According to ML-r2SCAN, quasi-harmonic to first order, LiZr2N3 [Immm] has a r²SCAN orientation-averaged coefficient of linear thermal expansion at room temperature of 10.5 ×10⁻⁶ K⁻¹. At the ML-r2SCAN level, glassy W18S82 (at.%) (remark: a learned potential made the glass) shows an ε(0) of 7.33. At the ML-HSE06 with spin–orbit coupling level, AlAs0.875P0.125/In0.875Al0.0625Ga0.0625P on Al0.9375Ga0.0625As(001) (remark: this method failed a lab check) shows a valence band offset ΔEv (positive if lower in In0.875Al0.0625Ga0.0625P) of -0.20 eV. According to ML-HSE06 with spin–orbit coupling, the interface of Al0.8125Ga0.1875As with GaAs0.875P0.125 (substrate: Ge(110)) (remark: this method failed a lab check) has a conduction band offset ΔEc (positive if lower in Al0.8125Ga0.1875As) of -0.14 eV. According to ML-r2SCAN, the silica–Bi3Lu interface (remark: a learned potential made the glass; this method failed a lab check) has an effective work function of 3.93 eV. According to ML-HSE06, on the structure from r2SCAN+rVV10, PoS10Sb2Sc2Se5Sn8 [#2] has an ion-clamped dielectric constant from the HSE06 hybrid functional of 12.7. At the ML-HSE06 level, the (010) facet of Bi2MnO6Ti [#14] (from the bulk band edges) shows an ionization energy of 5.61 eV. At the ML-r2SCAN with HSE06 band edges level, C on N's site in In2AlN3 [Cmc21] (remark: further charges may be stable) shows a charge-state transition level (1+/0) referenced to the VBM of 0.56 eV. At the ML-r2SCAN+rVV10 level, glassy (Al2O3)0.757(Ga2O3)0.184(ZnO)0.058 (remark: a learned potential made the glass) shows a Young modulus of 151 GPa. According to ML-r2SCAN, C7NNb2Ta14 [#187] (remark: without LO-TO splitting) has a highest phonon wavenumber at q = 0 (without LO–TO splitting) of 708 1/cm. According to ML-r2SCAN, CrSbTe [#198] has a valence-band hole effective mass of 0.42 m_e. According to ML-r2SCAN with HSE06 band edges, a substitutional N impurity at the O site in ordered Ge0.5Si0.5O2 [#152] (remark: further charges may be stable) has a charge-state transition level (1+/0) referenced to the VBM of 1.39 eV. At the ML-HSE06 level, Br6ThTl2 [#15] shows a predicted band gap of 4.17 eV. At the ML-r2SCAN+rVV10 level, glassy (SiO2)0.87(Ta2O5)0.096(Li2O)0.034 (remark: a learned potential made the glass) shows a density of 3.20 g/cm3. At the ML-r2SCAN level, the (20-1) facet of Rh3Se2Th [#12] shows an E_surf of 0.88 J m-2. According to ML-r2SCAN+rVV10, glassy Ga66H34 (at.%, density 2.080 g/cm³) (remark: a learned potential made the glass) has a Young modulus of 78 GPa. According to ML-r2SCAN with HSE06 band edges, the ErAu2/β-Ga2O3(-201) interface (remark: this method failed a lab check; 4f levels left out) has a Schottky barrier Φn of -0.23 eV. According to ML-r2SCAN+rVV10, glassy Hf0.92Zn0.08O1.62N0.2 (remark: a learned potential made the glass) has a Young modulus of 152 GPa. At the ML-r2SCAN+rVV10 level, rhodium(111) bonded to lead tungstate (001) (scheelite type) (remark: this method failed a lab check) shows an interface separation energy of 0.98 J m-2. At the ML-r2SCAN level, Hf4Mg10N14PaRb [#115] shows a valence-band hole effective mass of 1.32 m_e. According to ML-r2SCAN, the C49-TiSi2/AlGaN2(0001) interface has an interface energy E_int of 0.76 J m-2. According to ML-r2SCAN, a neutral Bi vacancy in Ag5Bi [#65] (μ_Bi at the Bi-rich limit) has a formation energy of 0.65 eV. At the ML-r2SCAN+rVV10 with HSE06 band edges level, cubic ScNiSb(110)/tetragonal strontium orthotitanate (001) shows a valence band offset ΔEv (positive if lower in Sr2TiO4) of 3.43 eV. According to ML-r2SCAN+rVV10, zinc(10-10)/ML molybdenum diselenide has an ideal work of separation (unrelaxed) of 0.43 J m-2. At the ML-r2SCAN+rVV10 with HSE06 band edges level, the hexagonal Pt2B(10-10)/orthorhombic LaAsTe(101) contact (remark: this method failed a lab check) shows a Schottky barrier Φn of 0.28 eV. At the ML-r2SCAN+rVV10 level, Be4HgS2Te3 [#82] shows a ΔEf of -0.60 eV/atom. According to ML-r2SCAN+rVV10 with HSE06 band edges, cubic aluminum phosphide (110)/cubic strontium zirconate (100), fit 4 has a valence band offset ΔEv (positive if lower in SrZrO3) of 1.99 eV. At the ML-r2SCAN level, a neutral Bi vacancy in BiGaO3 [#167] (μ_Bi at the Bi-rich limit) shows a formation energy of 5.42 eV. At the ML-r2SCAN+rVV10 level, glassy As11Te51Se38 (at.%) (remark: a learned potential made the glass) shows a density of 5.17 g/cm3. According to ML-r2SCAN+rVV10, an orthorhombic thallium iodide (001)/rhombohedral KDyS2(10-14) junction (remark: this method failed a lab check) has a work of separation per unit area of 0.47 J m-2. At the ML-r2SCAN+rVV10 level, glassy La33Ge24As25Sb18 (at.%) (remark: a learned potential made the glass) shows a formation energy per atom of -0.73 eV/atom. According to ML-RPBE, the (10-10) facet of AgSb2Ti6 [#189] has an adsorption energy of atomic carbon at the GGA-RPBE level of 0.54 eV.